Provenance: each value below was estimated by a machine-learned model emulating the named method, and none was calculated or measured. Some random noise has been added.

For an interface between HfSn and Ge(001) containing As at a site normally held by Ge (remark: an idealized interface), the ML-r2SCAN segregation energy (best interface site versus semiconductor bulk, negative values favour pile-up) is -1.5 eV.
Our ML-r2SCAN estimate of the energy of segregation (dopant at the optimal interface site minus dopant in the semiconductor) for N on the Si sublattice at the junction of PdGa5 and Si(110) (remark: an idealized interface) is -2.0 eV.
For a system consisting of an extra vanadium atom between lattice sites at the ErZn12/SiGe(110) interface (remark: an idealized interface), the ML-r2SCAN segregation energy (final minus initial energy as the dopant leaves the semiconductor interior for the best interface site) is -1.7 eV.
The ML-r2SCAN result for the segregation energy (best interface site versus semiconductor bulk, negative values favour pile-up) of one Si atom in place of a host Ge atom at the buried interface of TaN-covered Ge(111) (remark: an idealized interface) is -0.68 eV.
For the pair binding energy (energy of the isolated neutral defects minus that of the neutral pair) for vanadium on a host lattice site in the first coordination shell of one Cu atom in an interstitial position in germanium, the ML-HSE06 value is about 1.5 eV.
If you need the interfacial work of separation (both surfaces relaxed, impurity retained by the one that binds it more strongly) for the K(110)/TaN-ended tungsten carbide-type TaN(10-11) stack with 1.4e15 atoms/cm² of Mn between the layers (remark: not checked against measurements), ML-r2SCAN gives 0.93 J/m2.
Estimated dopant segregation energy (best interface site relative to the semiconductor interior, negative if the interface is preferred) for an interface between Bi and Ge(111) containing N at an interstitial site (remark: an idealized interface) (ML-r2SCAN): -0.2 eV.
The table lists the ML-HSE06 neutral-state binding energy for the first-neighbour pair formed by the P_Mo substitutional defect and a single As atom replacing S in monolayer MoS2 as 1.1 eV.
Density functional theory with ML-HSE06 puts the pair binding energy (energy of the isolated neutral defects minus that of the neutral pair) for the first-neighbour pair formed by Fe at a site normally held by Si and Hf on the Si sublattice in silicon at 1.5 eV.
Entry for an interstitial Zr atom held at a single B3V defect in germanium: ML-HSE06 incremental binding energy (separate cluster and interstitial minus the combined complex, all neutral) = about 4.8 eV.
Here the defect-defect binding energy for interstitial F adjacent to Cr substituting for Ge in SiGe, ordered as zinc blende (the real alloy is random) (remark: all defects neutral) is given by ML-HSE06 as 1.27 eV.
Here the minimum segregation energy (interface minus semiconductor interior, at the most favourable site) for Ga occupying one Si site at the Si(110) face beneath a layer of YC2 (remark: an idealized interface) is given by ML-r2SCAN as -1.1 eV.
Turning to SiGe (F-43m) containing an interstitial Cr atom and the H_Ge substitutional defect as nearest neighbours, the ML-HSE06 binding energy (drop in energy from two distant neutral defects to one neutral pair) amounts to 2.67 eV.
Entry for Ir(111) in contact with GeO2(0001) (quartz structure) across an interface containing 2.4e14 atoms/cm² of N (remark: not checked against measurements): ML-r2SCAN relaxed work of separation = about 0.2 J/m².
For Au(111) in contact with HfO2(-111) (baddeleyite structure) across an interface containing an amount of H equivalent to 1/4 ML (remark: this method failed a lab check: a work of adhesion's change between two substrates), the interfacial work of separation at the ML-r2SCAN+rVV10 level of theory is about 0.8 J/m2.
